Os(0001)–MoO3(100) interface by ML-r²SCAN+rVV10 with HSE06 band edges → Schottky barrier to the conduction band 0.4 eV
RhSi/AlGaSb2(110) stack by ML-r2SCAN → γ_int 0.8 J m⁻²
La2O2Te(101) grown on PdS2(001) by ML-r²SCAN+rVV10 with HSE06 band edges → valence band discontinuity ΔE_v (positive if higher in La2O2Te) 0.6 eV
amorphous Si53Ta31Y10Ti6 oxide by ML-r2SCAN (remark: a learned potential made the glass) → formation energy per atom -3.0 eV per atom
NaSrHfNbO6 (F-43m) by ML-r2SCAN → E_f -3.2 eV per atom
amorphous Ca38Ni36Te26 oxide by ML-r²SCAN with HSE06's shift (remark: a learned potential made the glass; this method failed a lab check) → estimated Tauc gap 3.8 eV
monoclinic La2Si2O7 (P2_1/c, No. 14), (Si_La + La_Si) defect complex, charge: 0 by ML-r2SCAN → site-exchange energy for two neighboring atoms 5.7 eV
monoclinic MgAuInS2 (P2_1/m, No. 11) by ML-r²SCAN+rVV10 → plasma frequency 1.4 eV